Predictions of a model fitted to DFT for known or invented materials (not simulated directly)

We ran ML-r2SCAN on Ca2SiS4 (space group Pc) and found that its clamped-ion permittivity ε∞ computed with the r2SCAN functional is 4.5.
When the La2O3(0001) (P-3m1)/CaSnO3(010) (Pnma) interface is calculated with ML-r2SCAN+rVV10 (remark: this method failed a lab check), the W_sep is 1.8 J m⁻².